Every entry in this file is a machine-learned estimate of what the listed functional would return, not a calculated or measured result. Some random noise has been added.

Note on an As-for-O substitution next to an As-for-O substitution (As_O–As_O) in anatase TiO2: association energy (neutral defects, energy cost of separating the pair) with ML-estimated HSE06 is about 1.4 eV.
For Mg$_\text{Zr}$-Ru$_\text{i}$ in zircon (ZrSiO$_4$), the pair binding energy (isolated defects minus complex) for neutral pair from neutral constituents expected from ML-estimated HSE06 is 6.5 eV.
Entry for the aluminum interstitial attached to a vacancy with one Se on neighbouring lattice sites in diamond cubic elemental silicon (remark: all defects neutral): ML-estimated HSE06 binding energy of the added interstitial = 5.55 eV.
With the ML-estimated HSE06 functional, the binding energy Eb for neutral defects (positive if bound) for a Mn–H defect pair (Mn_Ge–H_i) in zinc blende Si0.5Ge0.5 (F-43m, an ordered alloy) works out to 2.4 eV.
What does ML-estimated r²SCAN give for the segregation energy per atom (most stable interface position minus a position inside the semiconductor) of carbon at a site normally held by Ge at the interface between HfGa2 (relaxed from COD 1522868) and Ge (100) (remark: an idealized interface)? -1.2 eV.
Q: What is the ML-estimated r2SCAN+rVV10 relaxed separation work (lower of the values for leaving the impurity on the film or on the substrate) for the Pb (001)/TaSi2 (11-21) stack with 1.40 ML of zirconium between the layers (remark: this method has passed no lab check, and failed one on pairs that react)? A: about 2.23 J/m².
ML-estimated HSE06 predicts the binding energy of the complex (> 0 is attractive) for neutral pair from neutral constituents for the In_Si–C_i center in zinc-blende Si0.5Ge0.5 (an ordered alloy) to be 0.8 eV.
